Values estimated by a neural network.

When CsFMnO<sub>2</sub> in C2/m, no. 12 is calculated with ML-r2SCAN+U, the phonon free energy at 50 K is 57.6 meV/atom.